{"formula": "Sc4PtAg", "sg": "P4/mmm, tetragonal", "xc": "ML-r2SCAN", "longitudinal wave velocity [km/s]": 4.6}
{"formula": "Sc6Ge3SeS2", "sg": "C2/m", "xc": "ML-r2SCAN", "longitudinal wave velocity [km/s]": 5.9}
{"formula": "Ca5S2P6", "sg": "Pbam, orthorhombic", "xc": "ML-r2SCAN", "longitudinal wave velocity [km/s]": 6.4}
{"formula": "Li6InAg2Pd3F20", "sg": "C2/c, monoclinic", "xc": "ML-r2SCAN", "longitudinal wave velocity [km/s]": 4.3}
{"formula": "FeBeRuGa", "sg": "F-43m, cubic", "xc": "ML-r2SCAN", "longitudinal wave velocity [km/s]": 5.8}
{"formula": "GaSiSbTe", "sg": "Fm-3m, cubic", "xc": "ML-r2SCAN", "longitudinal wave velocity [km/s]": 4.3}
{"formula": "Y5Al5Co4", "sg": "Pm-3m, cubic", "xc": "ML-r2SCAN", "longitudinal wave velocity [km/s]": 5.3}
{"formula": "LaMg2", "sg": "Fd-3m, cubic", "xc": "ML-r2SCAN", "longitudinal wave velocity [km/s]": 4.1}